Surrogate-model predictions

InGaZnO4 in P2/m, P on O's site next to interstitial N, an ordered alloy by ML-predicted HSE06 => complex binding energy (> 0 is attractive) for (P_O-Nᵢ)′′ formed from P_O′ + Nᵢ′ -0.13 eV
ZnO, nearest-neighbor Al_Zn–P_O pair by ML-predicted HSE06 => complex binding energy (> 0 is attractive) for (Al_Zn-P_O)•• formed from Al_Zn• + P_O• -0.7 eV
ordered zincblende Si₀.₅Ge₀.₅ in F-43m, no. 216, interstitial Nb diffusion, 3+ charge state by ML-estimated HSE06 => migration barrier 1.78 eV
CaF₂ in Fm-3m, no. 225, nearest-neighbor As_F–Mnᵢ pair by ML-HSE06 (remark: shallow levels aren't counted) => charge-state transition level (3+/2+) referenced to the VBM 2.83 eV
cuprite Cu₂O in Pn-3m, no. 224, interstitial Sb diffusion, 3+ charge state by ML-predicted r2SCAN => migration barrier 1.07 eV
HfO₂ in Pca2₁, no. 29, nearest-neighbor Ca_Hf–In_Hf pair by surrogate HSE06 (remark: shallow levels aren't counted) => charge-state transition level (+/0) referenced to the VBM 0.58 eV
sapphire (Al₂O₃), nearest-neighbor As_O–Fe_Al pair by ML-predicted HSE06 (remark: shallow levels aren't counted) => charge-state transition level (0/-) referenced to the VBM 3.8 eV
rutile GeO2 in P42/mnm, Br on O's site next to Se on O's site by ML-predicted HSE06 (remark: shallow levels aren't counted) => charge-state transition level (3+/2+) referenced to the VBM 0.55 eV
beta-Si₃N₄ in P6₃/m, no. 176, nearest-neighbor O_N–Se_N pair by estimated HSE06 (remark: shallow levels aren't counted) => charge-state transition level (2+/0) referenced to the VBM 3.09 eV
zircon-type ZrSiO₄ in I4₁/amd, no. 141, interstitial Se diffusion, 2+ charge state by ML-predicted r2SCAN => migration barrier 0.96 eV
zinc-blende CdTe in F-43m, vacancy of Cd next to interstitial Cr by surrogate HSE06 => complex binding energy (> 0 is attractive) for (V_Cd-Crᵢ)′ formed from V_Cd′′ + Crᵢ• 1.03 eV
hexagonal La₂O₃, nearest-neighbor N_O–Sc_La pair by estimated HSE06 => complex binding energy (> 0 is attractive) for (N_O-Sc_La)•• formed from N_O•• + Sc_La× 0.75 eV